Machine-learning estimates, not calculations

We ran ML-r²SCAN+rVV10 on a P4/mmm TiAl(001)/P6₃/mmc Mo₂GaC(10-12) junction and found that its interfacial work of separation is 5 J/m2.